Estimates, from a fitted model

For each compound: ML-estimated bandgap [eV]; ML-estimated highest zone-centre phonon frequency [cm⁻¹]; ML-estimated melting point [kelvins]; ML-estimated Debye temperature [kelvins]; ML-estimated thermal conductivity [W/(cm K)]
GaSbSe0.15 is 0.68 240 945 260 0.072
In0.1Sn0.9Bi2Te4 is 0.24 143 854 150 0.0069
CaV0.59Ta0.41O3 is 1.40 796 2300 520 0.028
HgMnO3 is 1.50 660 1237 300 0.029
TiCdP2 is 1.13 407 1305 300 0.068
P21/c K2Te0.9Zr0.1I6 is 1.39 180 752 110 0.0043
O8Se3Zn2 is 4.36 817 805 280 0.016
K0.94Rb0.06PrZnS3 is 3.10 335 1389 240 0.013
Sr3Nd0.4B1.6O6 is 5.51 1270 1843 380 0.014
Ga3NbO7 is 3.98 926 1720 500 0.025
CoZnMo3O8 is 1.40 799 1496 450 0.043
KAs(SO4)2 is 5.40 1221 700 300 0.020
MgAsS3 is 2.70 439 917 280 0.022
Al0.9V0.1F3 is 5.02 722 1159 570 0.059
Bi3.89Sb0.11MgTe7 is 0.29 175 904 160 0.008
Ca2In0.6Y0.4NbO6 is 3.87 774 2160 510 0.020
K1.8Cs0.2In3AgSe6 is 1.74 244 1029 160 0.0059
Ca3Li2O12Se4 is 5.19 854 1053 340 0.018
C0.6Si0.4 is 2.88 1005 2722 1200 3.2
AsNa3Nb2Se11 is 1.52 331 859 190 0.008
AgF20Hf3Mn3 is 4.70 666 1140 290 0.015
SrHfGe2O7 is 5.28 919 1868 400 0.026
Mn2CaP0.8Bi1.2 is 0.39 315 1291 230 0.032
NaO12P3Sn2 is 4.85 1222 1482 500 0.044
Ag2ZnSn0.31Ge0.69S4 is 2.30 398 1181 250 0.0063
PTe is 1.15 334 704 190 0.028
RbGa0.84In0.16S2 is 3.36 411 1149 210 0.011
Pt0.97Mo0.08S1.92 is 0.95 383 1226 240 0.30
Mn0.96Cu0.04Cl2 is 4.77 293 919 220 0.026
Al0.6B0.4N is 5.91 1084 1931 1100 0.25
Lu2CdO4 is 4.03 614 2196 330 0.043
CdGe3K2Se8 is 2.27 313 856 170 0.0068